# Machine-learning estimates for real and hypothetical materials (not first-principles results)

Within ML-r2SCAN on a learned potential's paths, interstitial copper (Cu$_{\mathrm{i}}$) diffusion in stannite Cu$_2$CdGeS$_4$ (ion charge: 1, path: the easiest) is found to have an activation barrier for hopping of 0.23 eV. Fddd TiSi2(001) on P-3m1 Ag2BaS2(0001) was studied in ML-r2SCAN+rVV10 with HSE06 band edges (remark: this method failed a lab check), where its n-type barrier height equals 0.21 eV. Co$_2$NbZr (110) [#225] was studied in ML-DFT-r2SCAN, where its OH adsorption energy (r2SCAN) equals -2.04 eV. Within ML-r2SCAN+rVV10, 1L-PtS$_2$ contacted by Ta$_2$Se is found to have a W$_{ad}$ (unrelaxed) of 0.38 J m⁻². Within ML-r2SCAN+rVV10 with HSE06 band edges, R-3 Ba2BiSbO6(10-11) on R-3 ZnPdF6(0001) is found to have a hole barrier from Ba$_2$BiSbO$_6$ into ZnPdF$_6$ of 2.97 eV. The (101) surface of Y5Sc9In3Ga3Ni [P42/mmc] was studied in ML-DFT-r2SCAN, where its E$_{surf}$ equals 1.28 J m⁻². The (100) surface of Cu64O [Amm2] was studied in ML-DFT-r2SCAN, where its E$_{surf}$ equals 1.52 J m⁻². Hf$_{15}$Zr$_{16}$CoAl$_{16}$ [#164] was studied in ML-DFT-r2SCAN, where its modulus of rigidity equals 69 GPa. Within ML-r2SCAN+U and HSE06, NaScF4 [Cmcm] is found to have a static relative permittivity of 7.3. The (10-12) surface of Ti3Co2Ir [P-3m1] was studied in an ML model of the study of adsorption in HSE06 (starting from r2SCAN+rVV10's structures), where its adsorption energy E$_{ads}$ of CO calculated with the HSE06 hybrid functional equals -2.40 eV. Within ML-r2SCAN+U and PBEsol+U, Ca$_3$Ti$_6$TlPt$_2$O$_{16}$ [#5] is found to have a static relative permittivity of 33.1. Within ML-DFT-r2SCAN, Ca$_2$PtAl$_3$ (10$\bar{1}$4) [#166] is found to have an electron work function of 3.20 eV. Within ML-r2SCAN+rVV10, RbAu$_4$Sb$_4$ [#162] is found to have a bulk modulus B$_0$ of 44.8 GPa. Within ML-r2SCAN+rVV10 with HSE06 band edges, monoclinic XeF$_4$ (100)/cubic CeO$_2$ (111) is found to have a hole barrier from XeF$_4$ into CeO$_2$ of -1.56 eV. C$_2$N$_2$Se (001) [#3] was studied in ML-DFT-r2SCAN, where its E$_{surf}$ equals 0.08 J m⁻². KCr(CO$_3$)$_2$ [#148] was studied in ML-r2SCAN+U, where its E$_{form}$ equals -1.94 eV per atom.